Surrogate-model predictions for materials that may not exist

[ML-r²SCAN] monoclinic NiCo7 (C2/m): wavelength at the reflectance minimum = 471 nm
[ML-r²SCAN] orthorhombic Au7Zn8Al3Mg2Ca5 (Cmme): wavelength at the reflectance minimum = 461 nm
[ML-r²SCAN] tetragonal Al4PdSc2Ge2 (I4/mmm): wavelength at the reflectance minimum = 538 nm
[ML-r²SCAN+rVV10] monoclinic Ag2Sr5C2 (C2/m): wavelength at the reflectance minimum = 500 nm
[ML-r²SCAN] Sc4PtAl (Amm2): wavelength at the reflectance minimum = 455 nm
[ML-r²SCAN] YAuPd (P-62m): wavelength at the reflectance minimum = 508 nm
[ML-r²SCAN] Ti4Cu2Ga5 (P2/m): wavelength at the reflectance minimum = 432 nm
[ML-r²SCAN] Sr4RhZn2Ge (R-3m): wavelength at the reflectance minimum = 478 nm
[ML-r²SCAN] orthorhombic GaCu2S3 (Imm2): wavelength at the reflectance minimum = 663 nm
[ML-r²SCAN] orthorhombic GaIrRuCa2 (Imm2): wavelength at the reflectance minimum = 481 nm
[ML-r²SCAN] monoclinic Ni4Pd3Nb2 (C2/m): wavelength at the reflectance minimum = 582 nm
[ML-r²SCAN] tetragonal SnScSe (P4/nmm): wavelength at the reflectance minimum = 512 nm